| Compound | Space group | Method | Remark | Result |
|---|---|---|---|---|
| MnIr₅Ru₆ | #12 | ML-r2SCAN | - | estimated E_g 0.0 eV |
| SrTeS₃(111) surface | #62 | ML-r2SCAN+rVV10 | - | surface energy σ 0.4 J/m2 |
| Si(111) on top of Ca₂Pt₃O₈(0001) | - | ML-r2SCAN+rVV10 | this method failed a lab check | work of separation W_sep 2.4 J/m2 |
| PdRb₂P₂O₇ | #15 | ML-r2SCAN | - | conduction-band effective mass 6 m0 |